Surrogate-model predictions

1. P4/mmm SrNb4O6(001) on Fm-3m SrO(100): ML-r2SCAN+rVV10 (remark: this method failed a lab check: work of separation) interfacial work of separation 0.95 J m⁻²
2. Im-3m W(110) on R-3m BaSiF6(10-10): ML-r2SCAN+rVV10 (remark: this method failed a lab check: work of separation) interfacial work of separation 0.39 J m⁻²